Calculated results with some random noise added

| formula | system | method | result |
|---|---|---|---|
| Hf0.5Zr0.5O2 in hafnia's polar orthorhombic form, with Hf and Zr in alternate (001) planes | scandium in place of one hafnium atom | approximate HSE06 | transition level for 0/-1 relative to the VBM 0.8 eV |
| wurtzite GaN | As on N's site next to a vacancy of N | approximate HSE06 | binding energy (positive if they attract) (As_N(0) + v_N(+3) → As_N–v_N(+3)) 0.65 eV |